Surrogate-model predictions for known or invented materials:

Compound, Theory, Remark, Schottky barrier to the conduction band [eV]
interface between RhTe2 and F-terminated diamond(110), ML-r²SCAN with HSE06 band edges, this method failed a lab check, 1.22
interface between V3Pd and diamond(110), ML-r²SCAN with HSE06 band edges, this method failed a lab check, 4.21